Learned estimates of DFT results for possibly hypothetical materials:

Crystal	Space group	Theory	Result
KAsP2O7	C2/c	ML-DFT-r2SCAN	high-frequency dielectric constant 2.62
KMnP	P4/nmm, #129	ML-r2SCAN and r2SCAN+rVV10	high-frequency dielectric constant 6.71
Cu₂B₂O₅	P-1, #2	ML-DFT-HSE06	high-frequency dielectric constant 3.23
LiBeAlSe₃	Cm, #8	ML-DFT-r2SCAN	high-frequency dielectric constant ε∞ (r2SCAN) 4.99
BiInO₃	Pnma, #62	ML-DFT-HSE06	high-frequency dielectric constant 5.48
KMgInS₃	Cm, #8	ML-DFT-r2SCAN	high-frequency dielectric constant 4.08
Sr₁₂ScGa₃Bi₄O₂₄	P-1, #2	ML-DFT-r2SCAN	high-frequency dielectric constant ε∞ (r2SCAN) 4.10
Ca₂GeZrO₆	R3, #146	ML-DFT-r2SCAN	high-frequency dielectric constant 3.96